Estimated by a model fitted to DFT

formula; theory; remark; result
Li2CN2 (101) (I4/mmm) grown on Ca4Sb2O (001) (I4/mmm); estimated r2SCAN+rVV10; -; interface separation energy 0.6 J/m²
Ni2B (101) (I4/mcm) grown on Sn (110) (I41/amd); estimated r2SCAN+rVV10; -; interface separation energy 2.85 J/m²
W5Si3 (100) (I4/mcm) grown on Ag2O (100) (Pn-3m); estimated r2SCAN+rVV10; this method failed a lab check: work of separation; interface separation energy 3.49 J/m²
PtGe2 (010) (Pnnm) grown on Mg (10-11) (P63/mmc); estimated r2SCAN+rVV10; -; interface separation energy 1.97 J/m²
CdSe (100) (F-43m) grown on As2O5 (100) (P212121); estimated r2SCAN+rVV10; -; interface separation energy 1.32 J/m²
ZnAl2Se4 (001) (I-4) grown on Sr2ZnN2 (001) (I4/mmm); estimated r2SCAN+rVV10; -; interface separation energy 1.51 J/m²
Dy (0001) (P63/mmc) grown on RbHoS2 (10-11) (R-3m); estimated r2SCAN+rVV10; this method failed a lab check: work of separation; interface separation energy 1.29 J/m²
Zn (0001) bonded to BaO-terminated BaSnO3 (001); estimated r2SCAN+rVV10; this method failed a lab check: a work of adhesion's change between two substrates; work of interfacial separation per unit area 0.86 J/m²